1. AuCd2InS4 (No. 8), temp. 300 K: ML-r2SCAN lattice thermal diffusivity 0.6 mm²/s
2. NaCrGe2O6 pyroxene: ML-r2SCAN+U distance to the next conduction band of its spin 0.1 eV
3. ScPtAg11 (C2/m): ML-r2SCAN colour CIELAB (L*) 85
4. La3SbS6 (No. 36): ML-r2SCAN shifted to the HSE06 gap refractive index at 589 nm (along c) 3.0
5. LaCo2Ni5Ge3Pd (No. 107): ML-r2SCAN interband ε2 (1.5 eV) 28
6. cubic lanthanum hexaboride (111) on top of rhombohedral aluminum fluoride (11-20): ML-r2SCAN+rVV10 shortest distance across 2.0 Å
7. CdP6ON10 (No. 148): ML-r2SCAN+SOC conduction spin splitting 0 meV
8. P21/m ZrTe3(10-1) on P4/nmm SnO(001): ML-r2SCAN+rVV10 interface dipole 0.5 eV
9. Rh2GaAl (No. 123): ML-r2SCAN mean interband ε2 from 800 to 2500 nm 19
10. Ba3La3MnTe8 (R-3m): ML-r2SCAN+rVV10 cohesive energy with spin-orbit coupling 4.4 eV/atom
11. MoTe (No. 198), (100) surface plane: ML-r2SCAN tensile surface stress averaged over directions 0.6 N/m
12. ThAs4O12 (I41/acd): ML-r2SCAN shifted to the HSE06 gap direct absorption at 589 nm 0 per μm
13. SrMgPd4Sb2 (No. 166): ML-r2SCAN highest plasma frequency 5.5 eV
14. La3GeSe (No. 81): ML-r2SCAN+rVV10 Young's modulus 74 GPa
15. K3RbGa8S16 (No. 12): ML-r2SCAN net moment 0.00 μB per atom
16. AgMoO3F (No. 11): ML-DD-r2SCANH with spin-orbit coupling excess of the least direct gap over the band gap by DD-r2SCANH 0.06 eV
17. Rb5NpO6 (No. 12): ML-r2SCAN largest atomic moment 0.9 μB
18. K2CaThTe4 (P2/m): ML-r2SCAN and r2SCAN+rVV10 highest polar longitudinal frequency 204 cm-1
19. Na3Zn2PdO6 (C2/m): ML-r2SCAN absorption of a small sphere in water (400 to 700 nm) 4.9 μm²/μm³
20. Ti10Ge3Ir4Pd6 (P4332): ML-r2SCAN reflectance (650 nm) 55 %
21. Na6Mg3Tl8In3 (No. 31): ML-r2SCAN wavelength (dip in reflectance) 532 nm
22. Sc2SnTe4 (No. 12): ML-DD-r2SCANH with spin-orbit coupling excess of the least direct gap over the band gap by DD-r2SCANH 0.34 eV
23. TiMn2Ge3O10 (No. 1): ML-r2SCANh lead of parallel spins over the best other order -8 meV per magnetic atom
24. CsRe3I3Cl4 (No. 163): ML-r2SCAN+U+rVV10 electron mass (in the ab plane) 12 m_e